Approximate values: calculated results with some random noise added.

Note on AlAs/GaAs₁₋ₓSbₓ (x = 0.125) on GaAs(110): hole barrier from AlAs into GaAs₀.₈₇₅Sb₀.₁₂₅ with approximate HSE06 + SOC is about -0.75 eV.
With exchange and correlation described by approximate r2SCAN+rVV10 with HSE06 band edges, the electron barrier from SnSe into In₂Se₃-up for monolayer In2Se3-up stacked on monolayer SnSe (remark: unreliable, as it has next to no gap) is about -1.4 eV.
The value we adopt for the approximate r²SCAN (0/-1) level relative to the valence band maximum of a lutetium-for-hafnium substitution paired with an oxygen vacancy defect in m-HfO₂ is 3.31 eV.
The approximate r²SCAN data give the E_mig along [0 0 1] for Pᵢ diffusion in Si₃N₄ (P6₃/m, β-phase, q=-1) as about 1.05 eV.
For the association energy for EF at the CBM (> 0 is attractive) for a carbon-for-oxygen substitution paired with lithium at an interstitial site in beta-Ga₂O₃ (C2/m), the approximate HSE06 value is about 1.20 eV.
Method: approximate r²SCAN; property: energy change on moving the impurity from bulk germanium to the interface; structure: Al in place of Ge or Si at the interface of Si0.5Ge0.5 on Ge(001) (0.78×10¹⁴ per cm²) (remark: the alloy is an ordered stand-in); value: about -0.07 eV.
Based on approximate r2SCAN+rVV10 with HSE06 band edges, the electron barrier from InNbO₄ into AlAsO₄ for P3121 AlAsO4(01-12) on P2/c InNbO4(010) is estimated at 1.59 eV.
When a strontium-for-zirconium substitution paired with hydrogen at an interstitial site in monoclinic ZrO₂ (remark: the host may rearrange around Sr_Zr(0)) is treated with approximate HSE06, the association energy for neutral defects (> 0 is attractive) is 4.30 eV.
For Au alloyed with Zn (T = 450 K), approximate r²SCAN gives the Gibbs free energy of grain boundary segregation as about -0.13 eV.
The approximate HSE06 prediction for the association energy for N_{O}⁺¹ + Hᵢ⁺¹ ⇌ (N_{O}–Hᵢ)⁺² (> 0 is attractive) of N on O's site next to interstitial H in rutile SnO2 (P42/mnm) is about -0.23 eV.
The short answer is that the approximate HSE06 + SOC change in electron Schottky barrier height for the P-on-Ge defect in atomic layer 3 (site 1, next to 4 Ge atoms) of the Ge/amorphous Ti₀.₅₀Ge₀.₅₀ junction, sample 2 is about -0.53 eV.
The approximate r²SCAN number for the E_mig for 3D diffusion of Hᵢ diffusion in YOF (R3̄m, rhombohedral, q=-1) is 1.9 eV.
System: niobium-vacancy-assisted migration of niobium-site tantalum in Nb (Im3̄m, bcc); functional: approximate r²SCAN; impurity-vacancy binding energy (positive for attraction): about -0.01 eV.
At the approximate r²SCAN level, the rigid work of separation for crystalline Ti3NbC4 on amorphous Al2O3 (remark: a learned potential made the glass) is 1.3 J m-2.
[approximate r²SCAN] The E_seg (relative to bulk Si₀.₅Ge₀.₅) for interstitial O at the Si₀.₅Ge₀.₅/Ge(001) interface (0.78×10¹⁴ cm⁻²) (remark: the alloy is an ordered stand-in) is 0.03 eV.
